Estimates, from a fitted model

# ML-estimated ΔH_f [eV/at.]; ML-estimated melting point [K]
Cs7Rb3Eu3Br18Cl -2.08 931
LaRu -0.23 1504
Y5O4(SO3)2Br3 -2.94 1542
Ca2MoO4 (calcium molybdenum oxide) -2.83 1941
AgSb3 (silver antimonide) 0.02 655
PrEr2 intermetallic -0.08 1448
Eu3Sn2 intermetallic -0.82 1510
KHC3F5 -1.53 387
GaAu3Br3Cl9 -0.56 378
YPd2 intermetallic -0.85 1781
GeH2 (germylene) 0.15 289
Fe5Al3 -0.23 1571
KInCl4 (potassium indium chloride) -1.67 649
K2RuF6 (potassium ruthenium fluoride) -2.57 881
VH4Se2NO8 -1.10 622
Al2Cd3P4 (aluminum cadmium phosphide) -0.41 1319
IrSb4 (iridium antimonide) -0.33 1316
Na2FeF4 (sodium iron fluoride) -2.79 1037
GaHI2 -0.32 360
Lu1.96Y0.04O3 (lutetium yttrium oxide) (Ia-3) -3.90 2711
MnCl3 (manganese trichloride) -1.28 608
NiCoAs (nickel cobalt arsenide) -0.28 1193
HCr3O5 -2.15 2052
Ru2Fe3Si (ruthenium iron silicide) -0.22 1611